Estimates from a network trained on simulations for materials that may not exist.

With ML-r2SCAN meta-GGA, we obtain for monoclinic Ti4NiGa intermetallic (space group C2/c) a plasma frequency of 1.94 eV. With ML-r2SCAN meta-GGA, we obtain for CaGaSb2 (space group P21/c) a plasma frequency of 1.99 eV.